Machine-learned estimates follow: all values approximate what the named method would give, and none is a calculation or measurement. Some random noise has been added.

This section concerns the Se-on-Ge substitution paired with Mg on the Ge sublattice at nearest-neighbour distance in SiGe, whose neutral complex binding energy in ML-predicted HSE06 is 1.9 eV.
ML-predicted r2SCAN segregation energy for interstitial Cu at the interface of Pt (fcc) on Si(001) (remark: an idealized interface): -1.8 eV.
If ML-predicted r2SCAN+rVV10 is used for the interface between Ru(0001) and corundum-type In2O3(0001) containing 11.5 atoms/nm² of F (remark: this method failed a lab check: a work of adhesion's change between two substrates), the resulting interfacial work of separation is about 0.8 J/m².
Estimated neutral complex binding energy for a defect pair in Sc2O3 with Cr at a site normally held by Sc next to Bi on the Sc sublattice (ML-predicted HSE06): about 0.7 eV.
Here the pair binding energy (neutral charge states, negative if unbound) for ZnSe (F-43m) with the Se vacancy sitting right next to interstitial W is given by ML-predicted HSE06 as 2.28 eV.
At the ML-predicted HSE06 level, the pair dissociation energy (energy needed to split the neutral pair into isolated neutral defects) for the Pd_i defect as a nearest neighbour of one Pd atom in an interstitial position in SiGe, ordered as zinc blende (the real alloy is random) is 1.2 eV.
With exchange and correlation described by ML-predicted r2SCAN, the minimum segregation energy (interface minus semiconductor interior, at the most favourable site) for vanadium at an interstitial site at an interface site in the SrSi (relaxed from COD 1538529)/SiGe(110) stack (remark: an idealized interface) is -1.2 eV.
Property: impurity-modified work of separation; system: OsO2(110) (rutile structure) covered first with an amount of Cl equivalent to 1/3 ML and then with Pd(111) (remark: this method has passed no lab check, and failed one on pairs that react); ML-predicted r2SCAN+rVV10 value: 1.0 J/m2.
With the ML-predicted HSE06 functional, the neutral binding energy (referenced to the two isolated neutral defects, positive if pairing is favoured) for Zr at a site normally held by Si immediately neighbouring the Cr_i defect in SiGe works out to 0.8 eV.
Applied to the PdGe/Si(001) heterointerface hosting the Cl interstitial (remark: an idealized interface), ML-predicted r2SCAN gives the dopant segregation energy as -1.43 eV.
Using ML-predicted HSE06, we find that the binding energy (neutral pair relative to its separate neutral parts, positive if bound) for one O atom in an interstitial position and F on the O sublattice on neighbouring sites in CeO2 is about 2.04 eV.
